ML-r2SCAN+rVV10 with HSE06 band edges gives tetragonal TiAlN2(001) [rock salt (100)]/cubic cesium hexachlorostannate (100) (remark: this method failed a lab check) a φ_Bn of 0.7 eV.
ML-r2SCAN with HSE06 band edges predicts that Cr on Ga's site in CuGa2AsSe2 in I-4m2 (remark: further charges may be stable) has a transition level ε(+1/0) measured from the VBM of 0.2 eV.
ML-HSE06 + spin-orbit coupling gives Zn0.9375Cd0.0625Se/In0.0625Ga0.9375As0.875P0.125 on Al0.375Ga0.625As(001) (remark: this method failed a lab check) a VBO (Zn0.9375Cd0.0625Se relative to In0.0625Ga0.9375As0.875P0.125) of -0.8 eV.
ML-r2SCAN+rVV10 predicts that amorphous Hf86Sr14 oxynitride with 10% N (remark: a learned potential made the glass) has an E-modulus of 132 GPa.